cubic TaIr3(111)/trigonal CaO2H2(0001) Schottky contact / ML-r2SCAN+rVV10 with HSE06 band edges (remark: this method failed a lab check) / Schottky barrier height for electrons: 2.82 eV